Task: estimate the ML-r2SCAN+rVV10 result for glassy zirconium hafnium oxide (Zr0.81Hf0.19O2) (remark: a learned potential made the glass).
Answer: ρ 6.29 g/cm^3

Q: What does ML-r2SCAN+rVV10 give for amorphous Si64Zn36 oxide (remark: a learned potential made the glass)?
A: The ρ is 3.07 g/cm^3.